{"formula": "Ta3AlMg3N8", "sg": "R3m", "xc": "ML-r²SCAN", "ΔE_f [eV atom⁻¹]": -1.27}
{"formula": "ReNb12Bi3O36", "sg": "P1", "xc": "ML-PBEsol", "shear modulus [GPa]": 61}
{"formula": "CoCaSi", "sg": "P4/nmm", "xc": "ML-r2SCAN, quasi-harmonic to first order", "mean linear thermal expansion coefficient at 300 K from r2SCAN [×10⁻⁶ K⁻¹]": 12.4}
{"formula": "cubic calcium difluoride", "case": "diffusion of interstitial calcium, ion charge: 2, path: the easiest", "xc": "ML-r2SCAN on a learned potential's paths", "migration barrier [eV]": 1.97}